{"formula": "Fm-3m YH2(111) on R-3m Sb2Te2Se(0001)", "xc": "ML-r²SCAN+rVV10 with HSE06 band edges", "remark": "this method failed a lab check", "electron barrier [eV]": -0.43}
{"formula": "Sr2Si(010) contacted by PtTe(0001)", "xc": "ML-r²SCAN+rVV10 with HSE06 band edges", "remark": "this method failed a lab check", "electron barrier [eV]": 0.48}
{"formula": "ScPtSb(110) contacted by RuAl(110)", "xc": "ML-r²SCAN+rVV10 with HSE06 band edges", "remark": "this method failed a lab check", "electron barrier [eV]": 0.81}
{"formula": "P42/mnm IrO2(101) on P21/c ZrO2(11-1), fit 2", "xc": "ML-r²SCAN+rVV10 with HSE06 band edges", "remark": "this method failed a lab check", "electron barrier [eV]": 2.63}
{"formula": "I-4 Ni3P(110) on P-4m2 InGaSb2(001) [zincblende (100)]", "xc": "ML-r²SCAN+rVV10 with HSE06 band edges", "remark": "this method failed a lab check", "electron barrier [eV]": 0.14}
{"formula": "Fm-3m LaBi(100) on Fm-3m SrO(100)", "xc": "ML-r²SCAN+rVV10 with HSE06 band edges", "remark": "this method failed a lab check", "electron barrier [eV]": 1.64}
{"formula": "LaOS(111) contacted by Sb(0001)", "xc": "ML-r²SCAN+rVV10 with HSE06 band edges", "remark": "this method failed a lab check", "electron barrier [eV]": 1.94}
{"formula": "Cs2ZrCl6(100) contacted by TiW(110) [bcc (110)]", "xc": "ML-r²SCAN+rVV10 with HSE06 band edges", "remark": "this method failed a lab check", "electron barrier [eV]": 0.79}
{"formula": "TeO3(10-11) contacted by Au(111)", "xc": "ML-r²SCAN+rVV10 with HSE06 band edges", "remark": "this method failed a lab check", "electron barrier [eV]": 0.20}
{"formula": "CaNb2O6(100) contacted by NbP(101)", "xc": "ML-r²SCAN+rVV10 with HSE06 band edges", "remark": "this method failed a lab check", "electron barrier [eV]": 1.88}
{"formula": "I4/mmm MoSi2(001) on I-4 ZnGa2S4(100)", "xc": "ML-r²SCAN+rVV10 with HSE06 band edges", "remark": "this method failed a lab check", "electron barrier [eV]": 1.58}
{"formula": "SrCaSi(001) contacted by Ag2F(10-10)", "xc": "ML-r²SCAN+rVV10 with HSE06 band edges", "remark": "this method failed a lab check", "electron barrier [eV]": 0.82}
{"formula": "rhombohedral InSe(0001) contacted by body-centered cubic W(110)", "xc": "ML-r²SCAN+rVV10 with HSE06 band edges", "remark": "this method failed a lab check", "electron barrier [eV]": 0.61}
{"formula": "Fm-3m Ag(111) on Pnma CaTiO3(100)", "xc": "ML-r²SCAN+rVV10 with HSE06 band edges", "remark": "this method failed a lab check", "electron barrier [eV]": 0.29}
{"formula": "CoO(100) contacted by CuS2(100)", "xc": "ML-r²SCAN+rVV10 with HSE06 band edges", "remark": "this method failed a lab check", "electron barrier [eV]": 2.62}
{"formula": "Ge(110) contacted by TiAl(001), coincidence cell 4", "xc": "ML-r²SCAN+rVV10 with HSE06 band edges", "remark": "this method failed a lab check", "electron barrier [eV]": 0.55}
{"formula": "Cu2CdSnTe4(101) contacted by Ni2Ge(001)", "xc": "ML-r²SCAN+rVV10 with HSE06 band edges", "remark": "this method failed a lab check", "electron barrier [eV]": 0.19}
{"formula": "Sr3V2O8(01-12) contacted by ScPd3(111)", "xc": "ML-r²SCAN+rVV10 with HSE06 band edges", "remark": "this method failed a lab check", "electron barrier [eV]": 0.84}
{"formula": "RuSi(100) contacted by TaN(10-10) [P-6m2]", "xc": "ML-r²SCAN+rVV10 with HSE06 band edges", "remark": "this method failed a lab check", "electron barrier [eV]": 0.41}
{"formula": "P6/mmm SrPd5(10-10) on Fm-3m MgO(100)", "xc": "ML-r²SCAN+rVV10 with HSE06 band edges", "remark": "this method failed a lab check", "electron barrier [eV]": 3.97}
{"formula": "Fd-3m YNi2(110) on Fm-3m NaCl(100)", "xc": "ML-r²SCAN+rVV10 with HSE06 band edges", "remark": "this method failed a lab check", "electron barrier [eV]": 1.35}
{"formula": "Pm-3n Mo3Ge(110) on F-43m YPtSb(100)", "xc": "ML-r²SCAN+rVV10 with HSE06 band edges", "remark": "this method failed a lab check", "electron barrier [eV]": 0.72}
{"formula": "Mg2Ge(111) contacted by TiSi2(010) [Fddd]", "xc": "ML-r²SCAN+rVV10 with HSE06 band edges", "remark": "this method failed a lab check", "electron barrier [eV]": 0.10}
{"formula": "PbSb2O6(10-12) contacted by TiC(100)", "xc": "ML-r²SCAN+rVV10 with HSE06 band edges", "remark": "this method failed a lab check", "electron barrier [eV]": 1.11}
{"formula": "Im-3m Nb(110) on P21/m PbTi3O7(001)", "xc": "ML-r²SCAN+rVV10 with HSE06 band edges", "remark": "this method failed a lab check", "electron barrier [eV]": 0.54}
{"formula": "AlInP2(100) [zincblende (110)] contacted by CuAu(101)", "xc": "ML-r²SCAN+rVV10 with HSE06 band edges", "remark": "this method failed a lab check", "electron barrier [eV]": 1.06}
{"formula": "Pm-3m PrMg(110) on P-4m2 InGaAs2(100) [zincblende (110)]", "xc": "ML-r²SCAN+rVV10 with HSE06 band edges", "remark": "this method failed a lab check; 4f levels left out", "electron barrier [eV]": -0.08}
{"formula": "SrHfO3(010) contacted by Al(100), coincidence cell 2", "xc": "ML-r²SCAN+rVV10 with HSE06 band edges", "remark": "this method failed a lab check", "electron barrier [eV]": 1.48}
{"formula": "KF(100) contacted by TiSi2(001) [Fddd]", "xc": "ML-r²SCAN+rVV10 with HSE06 band edges", "remark": "this method failed a lab check", "electron barrier [eV]": 1.49}
{"formula": "CsH(100) contacted by ScRh3(110)", "xc": "ML-r²SCAN+rVV10 with HSE06 band edges", "remark": "this method failed a lab check", "electron barrier [eV]": 0.27}
{"formula": "GaP(110) contacted by TaO2(100), coincidence cell 2", "xc": "ML-r²SCAN+rVV10 with HSE06 band edges", "remark": "this method failed a lab check", "electron barrier [eV]": 1.15}
{"formula": "Bi2Ti4O11(100) contacted by Nb3Ge(110)", "xc": "ML-r²SCAN+rVV10 with HSE06 band edges", "remark": "this method failed a lab check", "electron barrier [eV]": 0.40}